# Surrogate-model predictions

| Crystal | Symmetry | System | Method | Solution enthalpy referenced to the pure solute element [eV] |
|---|---|---|---|---|
| Sn | I41/amd | dilute Mo solute | ML-r²SCAN | 2.18 |
| silver (Ag) | P63/mmc | isolated Sb impurity | ML-r²SCAN | 0.20 |